Values estimated by a neural network for materials that may not exist:

Hg2Sb2Te7 (space group Fd-3m) / ML-hybrid DFT (HSE06) / predicted electronic band gap E_g with SOC included 0.01 eV
BiTa (space group P63/mmc) / ML-DFT (r2SCAN) / predicted electronic band gap E_g with SOC included 0.00 eV
Sr2AlO3I (space group P-1) / ML-hybrid DFT (HSE06) / predicted electronic band gap E_g with SOC included 4.89 eV
Ag6FePb3Se13V (space group P63mc) / ML-r2SCAN+rVV10 / predicted electronic band gap E_g with SOC included 0.01 eV
SnBi (space group Cmcm) / ML-r2SCAN+rVV10 / predicted electronic band gap E_g with SOC included 0.00 eV
BrInS (space group I41/a) / ML-hybrid DFT (HSE06) / predicted electronic band gap E_g with SOC included 3.27 eV
InNi2SbSc2 (space group I-42d) / ML-DFT (r2SCAN) / predicted electronic band gap E_g with SOC included 0.13 eV
As2Li2Mg (space group P63mc) / ML-r2SCAN+rVV10 / predicted electronic band gap E_g with SOC included 0.00 eV
Ga3Se4 (space group P2/m) / ML-hybrid DFT (HSE06) / predicted electronic band gap E_g with SOC included 1.68 eV
Br6NaTl2Y (space group R3) / ML-hybrid DFT (HSE06) / predicted electronic band gap E_g with SOC included 4.35 eV
Si16H13O3 (space group P63/m) / ML-hybrid DFT (HSE06) / predicted electronic band gap E_g with SOC included 1.65 eV
BaMo2O8Zn (space group I-4m2) / ML-hybrid DFT (HSE06) / predicted electronic band gap E_g with SOC included 5.21 eV
Al3Ga3La2O12 (space group Pna21) / ML-r2SCAN+rVV10 / predicted electronic band gap E_g with SOC included 4.36 eV
Ag8S6Si (space group Pmn21) / ML-hybrid DFT (HSE06) / predicted electronic band gap E_g with SOC included 1.51 eV
Sm2GeO4S (space group Pbcm) / ML-hybrid DFT (HSE06) (remark: 4f levels left out) / predicted electronic band gap E_g with SOC included 3.51 eV
C7H19Cl2CuN3 (space group P-1) / ML-hybrid DFT (HSE06) / predicted electronic band gap E_g with SOC included 3.17 eV